Estimated by a model fitted to DFT

C (0001) [P63/mmc]/Be (0001) [P63/mmc] interface
functional: ML-r²SCAN+rVV10
work of separation: 0.36 J/m²

RbAgO (101) [I4/mmm]/Al6Ge5 (10-11) [R-3c] interface
functional: ML-r²SCAN+rVV10
work of separation: 0.81 J/m²